Machine-learning estimates, not calculations

## HfO2 (P2_1/c), In diffusing interstitially, monoclinic, triply positive
ML-r2SCAN results
migration barrier: 2.33 eV